A fitted model's guesses for known or invented materials (not calculations):

Compound & Space group & Theory & ρ(300 K) [μΩ cm] \\
\hline
NaMn6AgO2 & C2/m, monoclinic & ML-r2SCAN & 70 \\